Surrogate-model predictions for materials that may not exist.

Ca15ZnSiO18 [P6122]
functional: ML-r²SCAN
static k value: 15.5

AcTaO4 [Pnma]
functional: ML-PBE0
static k value: 36.3

MgCrF6 [R-3, rhombohedral]
functional: ML-r²SCAN+U and HSE06
static k value: 5.83

struvite-type TlMgPO4·6H2O
functional: ML-r²SCAN
static k value: 7.6

Ba2PdPuO6 [R-3, rhombohedral]
functional: ML-r²SCAN+U and PBEsol+U
static k value: 31.2

BaScMn2Pb2Cl14 [P-1, triclinic]
functional: ML-r²SCAN+U+rVV10 and HSE06
static k value: 13.0

ordered GeSb4Te3.2Se4.8 [F-43m, cubic]
functional: ML-r²SCAN and r²SCAN+rVV10
static k value: 47.6

ordered Sr0.75Ca0.25SnO3 [Pm, monoclinic]
functional: ML-r²SCAN
static k value: 16.4

ZrFeCoF9 [P21, monoclinic]
functional: ML-r²SCAN+U and HSE06
static k value: 7.4

KLaGeS4 [P21, monoclinic]
functional: ML-r²SCAN and r²SCAN+rVV10
static k value: 10.2

Tb2GeO5 [P21/c, monoclinic]
functional: ML-r²SCAN and HSE06
static k value: 12.9

Ga19Cu2Hg3As3Se28 [C2221, orthorhombic]
functional: ML-r²SCAN+rVV10
static k value: 12.3